Estimated by a model fitted to DFT

{"compound": "orthorhombic YGe3(001)/rhombohedral MgAl2Se4(0001) junction", "method": "estimated r2SCAN+rVV10", "remark": "this method failed a lab check: work of separation", "W_sep [J/m2]": 0.41}
{"compound": "tetragonal NbPd3(112)/perovskite LaRhO3(110) junction", "method": "estimated r2SCAN+rVV10", "remark": "this method failed a lab check: work of separation", "W_sep [J/m2]": 2.85}
{"compound": "P-62m CaAgP(10-10) on Fm-3m Cs2SnCl6(111)", "method": "estimated r2SCAN+rVV10", "W_sep [J/m2]": 0.81}
{"compound": "rhombohedral RbSmO2(10-14)/tetragonal MnO2(110) junction", "method": "estimated r2SCAN+rVV10", "W_sep [J/m2]": 1.39}